Estimates, from a fitted model

compound | ML-estimated E_g [electronvolts]
Ca1.8Sr0.2NiTeO6 | 3.67
BeAs2Si | 1.70
Ba2Ca(ClO)2 | 5.21
LiHgSb3S6 | 1.75
InSb0.94As0.06 [F-43m] | 0.17
Cd0.25Mn0.75I2 | 3.71
Zn3Ga2Sb4 | 0.71
LiAl2AgTe4 | 2.47
PbBi0.3Sb1.7Te4 | 0.22
CdSe0.66S0.34 | 1.90
Cu0.635Al0.0496Ga0.5704Ge0.375S2 | 2.35
Zn0.61Al0.39S | 3.62
K2Sr0.01Pb0.99O3 | 2.23
Cu2Zn0.92Mn0.08GeS4 | 2.16
K2B1.98Si0.02S5 | 3.18
CaZn2P1.99Al0.01 | 1.76
Rb2AgTa0.14P0.86S4 [P-1] | 2.48
Cs2Al0.26Sn0.74I5.97 | 1.22
Sr1.85Ba0.15GaTaO6 | 4.38
Cs3Bi0.38As1.62Br9 | 2.47
Cd0.89Zn0.11S | 2.51
Cs1.9K0.1BeBr2Cl2 | 6.63
EuCa2Bi2 | 0.59
SrTa2Al2O9 | 4.58